To the reader: each result here is what a machine-learned model estimates the named functional would give, not a calculation or measurement. Some random noise has been added.

Applied to Sn(100)/C40-type TaSi2(10-11) with Mn at an areal density of 13.5 nm^-2 between film and substrate (remark: this method has passed no lab check, and failed one on pairs that react), ML-r2SCAN+rVV10 gives the relaxed work of adhesion as 2.67 J/m2.
At the ML-HSE06 level, the pairing energy (isolated neutral defects minus neutral pair, positive if bound) for substitutional Pt immediately neighbouring interstitial Ni in diamond is 5.02 eV.
Q: What is the ML-r2SCAN work of separation after relaxation for the Nb(110)/SrO-ended cubic perovskite-type SrTiO3(001) interface after the addition of 0.65 ML of S (remark: not checked against measurements)? A: 0.0 J/m2.
Density functional theory with ML-HSE06 puts the association energy (energy released on pairing, with all species neutral) for the 1NN complex of Cl at a site normally held by O with N at an interstitial site in ZrO2 (P21/c) at about 2.6 eV.
This section concerns the nearest-neighbour pair of an interstitial C atom and Ga at a site normally held by Zr in ZrO2, whose binding energy (neutral pair relative to its separate neutral parts, positive if bound) in ML-HSE06 is about 2.2 eV.
Estimated pair stabilization energy (energy saved by combining two neutral defects into a neutral complex) for Cu at a site normally held by Si with Br on a host lattice site as its nearest neighbour in silicon (ML-HSE06): about 2.7 eV.
Using ML-HSE06, we find that the pair stabilization energy (energy saved by combining two neutral defects into a neutral complex) for interstitial Ag adjacent to Mg at a site normally held by Hf in HfZrO4 (Pc) is about 5.48 eV.
For a single Be atom replacing Si at the buried interface of ErSb-covered SiGe(110) (remark: an idealized interface), the ML-r2SCAN interface segregation energy (lowest-energy interface site minus semiconductor bulk site) is about -0.8 eV.
Q: What is the ML-HSE06 neutral-interstitial binding energy for the complex formed when interstitial Ti joins a vacant site bordered by four S in substitutional positions in Si? A: 0.6 eV.
In the case of an extra Hf atom between lattice sites and substitutional Pt in adjacent positions in the Ge lattice, the pair stabilization energy (energy saved by combining two neutral defects into a neutral complex) from ML-HSE06 is 1.55 eV.
For a pair of adjacent defects in SiGe comprising one Ru atom in an interstitial position and the Fe_i defect, we find the ML-HSE06 pair dissociation energy (energy needed to split the neutral pair into isolated neutral defects) to be 0.8 eV.
For Nb at an interstitial site trapped by a vacancy whose nearest neighbours include three Te in Ge (Fd-3m), ML-HSE06 gives the trapping energy (energy released when the neutral cluster binds one more neutral interstitial) as 1.6 eV.
What does ML-r2SCAN give for the film-substrate work of separation (including relaxation, with the impurity remaining on the surface where it is more stable) of Pd(111) deposited over a sheet density of 1.3e15 C atoms per cm² on polar orthorhombic hafnia-type ZrO2(210) (remark: not checked against measurements)? 0.39 J/m2.
Going by ML-HSE06, the binding energy (drop in energy from two distant neutral defects to one neutral pair) for the nearest-neighbour configuration of the Al_i defect and one P atom in place of a host O atom in SrTiO3 should be 3.3 eV.
ML-r2SCAN predicts the bulk-to-interface transfer energy (dopant energy at the best interface site minus that in the semiconductor) for an interface between amorphous Al0.8Y0.2O1.5 and Ge(001) containing the B-on-Ge substitution (remark: an idealized interface; a learned potential made the glass) to be -1.3 eV.
